The numbers that follow are not calculations or measurements: all are machine-learned estimates of what the specified method would give. Some random noise has been added.

According to ML-estimated r2SCAN, the work of separation for Mo(110) bonded to rhombohedral perovskite-type LaAlO3(10-14) with 9.9 atoms of O per square nanometre in between (remark: not checked against measurements) equals 1.27 J/m2.
[ML-estimated r2SCAN+rVV10] The relaxed separation work for CuPd(110) on fluorite-type PbF2(111) with 2.5 N atoms per square nanometre trapped beneath the film (remark: this method failed a lab check: a work of adhesion's change between two substrates) is 0.63 J/m2.
The ML-estimated r2SCAN value of the work of separation after relaxation for the interface between NiAl(110) and LaAlO3(10-10) (rhombohedral perovskite structure) containing 2.9 N atoms per square nanometre (remark: not checked against measurements) is about 1.0 J/m².
The short answer is that the ML-estimated r2SCAN relaxed separation energy per unit area for the Ta(110)-on-tetragonal zirconia-type HfO2(001) interface carrying H at 10.5 atoms per nm² (remark: not checked against measurements) is about 0.9 J/m².
